# Estimates from a network trained on simulations for known or invented materials (not simulated directly)

TiOSe in P2$_{1}$3 by ML-r2SCAN → predicted hydrostatic deformation potential of the lowest direct gap (dE/d ln V) -0.2 eV